Estimates for ideal, clean interfaces

cubic barium magnesium tungstate (100) with a cubic lithium sulfide (110) overlayer / estimated r²SCAN+rVV10 / interfacial work of separation 0.85 J/m2
hexagonal silicon nitride (0001) with a cubic nickel disilicide (111) overlayer / estimated r²SCAN+rVV10 (remark: this method failed a lab check: work of separation) / interfacial work of separation 2.39 J/m2